WC/SiGe(100) by ML-r2SCAN with HSE06 band edges (remark: this method failed a lab check) -> Schottky barrier to the conduction band 0.66 eV
LiS3 in Im-3m by ML-r2SCAN+rVV10 -> elastic shear modulus 20.5 GPa
amorphous HfTiOxNy (Hf:Ti = 60:40, O:N = 63:37) by ML-r2SCAN+rVV10 (remark: a learned potential made the glass) -> density 7.83 g/cm3
CuZn26Zr3Y6Ca3 in P3m1 by ML-r²SCAN -> bulk modulus B0 79 GPa